Estimates for ideal, clean interfaces

We ran estimated r2SCAN+rVV10 on a film of RuO<sub>2</sub>(110) on KInTe<sub>2</sub>(211) (remark: this method failed a lab check: work of separation) and found that its work of separation is 1 J/m².